# ML estimates (not simulated directly)

We ran ML-r²SCAN with HSE06's shift on amorphous Ga84P16 oxide (remark: a learned potential made the glass; this method failed a lab check) and found that its index of refraction at 633 nm is 1.781.
When K$_{0.55}$W$_{0.29}$In$_{0.1}$Mg$_{0.06}$O$_{1.355}$ glass is calculated with ML-r²SCAN with HSE06's shift (remark: a learned potential made the glass; this method failed a lab check), the index of refraction at 633 nm is 1.719.
When AlSiO$_{x}$N$_{y}$ glass (Al:Si = 50:50, O:N = 73:27) is calculated with ML-r²SCAN with HSE06's shift (remark: a learned potential made the glass; this method failed a lab check), the index of refraction at 633 nm is 1.721.
We ran ML-r²SCAN with HSE06's shift on amorphous Hf51Ta34Y15 oxide (remark: a learned potential made the glass; this method failed a lab check) and found that its index of refraction at 633 nm is 2.095.
When amorphous Si54B38P8 oxide is calculated with ML-r²SCAN with HSE06's shift (remark: a learned potential made the glass; this method failed a lab check), the index of refraction at 633 nm is 1.464.
We ran ML-r²SCAN with HSE06's shift on Al$_{0.47}$La$_{0.27}$Mg$_{0.21}$Nb$_{0.05}$O$_{1.445}$ glass (remark: a learned potential made the glass; this method failed a lab check) and found that its index of refraction at 633 nm is 1.835.
We ran ML-r²SCAN with HSE06's shift on amorphous Ge72Y16Zr12 oxide (remark: a learned potential made the glass; this method failed a lab check) and found that its index of refraction at 633 nm is 1.809.
We ran ML-r²SCAN with HSE06's shift on SiTiO$_{x}$N$_{y}$ glass (Si:Ti = 68:32, O:N = 57:43) (remark: a learned potential made the glass; this method failed a lab check) and found that its index of refraction at 633 nm is 2.027.
We ran ML-r²SCAN with HSE06's shift on C$_{45}$Sr$_{55}$ glass (2.253 g/cc) (remark: a learned potential made the glass; this method failed a lab check) and found that its index of refraction at 633 nm is 2.347.
We ran ML-r²SCAN with HSE06's shift on ZnAlScO$_{x}$N$_{y}$ glass (Zn:Al:Sc = 73:20:7, O:N = 83:17) (remark: a learned potential made the glass; this method failed a lab check) and found that its index of refraction at 633 nm is 2.046.
We ran ML-r²SCAN with HSE06's shift on amorphous Y73Sc16Zr6Hf5 oxynitride with 25% N (remark: a learned potential made the glass; this method failed a lab check) and found that its index of refraction at 633 nm is 2.205.
We ran ML-r²SCAN with HSE06's shift on Ti$_{0.48}$Zr$_{0.28}$Ca$_{0.24}$O$_{1.76}$ glass (remark: a learned potential made the glass; this method failed a lab check) and found that its index of refraction at 633 nm is 2.173.
We ran ML-r²SCAN with HSE06's shift on amorphous Si54Zr23C14N9 at 2.032 g/cm³ (remark: a learned potential made the glass; this method failed a lab check) and found that its index of refraction at 633 nm is 3.02.
We ran ML-r²SCAN with HSE06's shift on Ge$_{0.57}$Pb$_{0.43}$O$_{1.57}$ glass (remark: a learned potential made the glass; this method failed a lab check) and found that its index of refraction at 633 nm is 2.001.
We ran ML-r²SCAN with HSE06's shift on TaAlBaO$_{x}$N$_{y}$ glass (Ta:Al:Ba = 78:11:11, O:N = 66:34) (remark: a learned potential made the glass; this method failed a lab check) and found that its index of refraction at 633 nm is 2.293.
When a-Al2O3-SiO2-BaO (40.8 mol% Al2O3 and 15.5 mol% BaO, balance SiO2) is calculated with ML-r²SCAN with HSE06's shift (remark: a learned potential made the glass; this method failed a lab check), the index of refraction at 633 nm is 1.604.